Neural-network predictions (not first-principles results):

Crystal & Space group & Method & Conduction spin splitting [meV] \\
\hline
Sr2MnGaGeNO4 & C2/m & ML-r2SCAN with spin–orbit coupling & 0 \\
AlGeSe & R$\bar{3}$m & ML-r2SCAN with spin–orbit coupling & 0 \\
YNbO$_4$ & Cmc2$_1$ & ML-r2SCAN with spin–orbit coupling & 2 \\
C$_{34}$H$_{26}$O$_4$ & P$\bar{1}$ & ML-r2SCAN with spin–orbit coupling & 0 \\
Rb$_4$MgCdPb$_2$ & C2/m & ML-r2SCAN with spin–orbit coupling & 0 \\
ZrF2Cl2 & C2/m & ML-r2SCAN with spin–orbit coupling & 0 \\
Ca(GaH$_4$)$_2$ & P2$_1$ & ML-r2SCAN with spin–orbit coupling & 0 \\
Rb$_2$MgBe$_6$NiF$_{18}$ & C222$_1$ & ML-r2SCAN with spin–orbit coupling & 0 \\